Estimated by a model fitted to DFT

We ran ML-estimated r²SCAN+rVV10 on cubic HfB₁₂(110) on cubic RuTe₂(110) (remark: this method failed a lab check: work of separation) and found that its work of separation is 2.04 J/m².